ML-HSE06 gives K2Cr2O7 (space group C2/c) a predicted bandgap of 4.21 eV.